# Estimates from a network trained on simulations (not simulated directly)

We ran ML-r2SCAN meta-GGA on Ta3Al3NiIr (P4/mmm, no. 123) and found that its absorptive part of the interband relative permittivity at 2 eV is 23.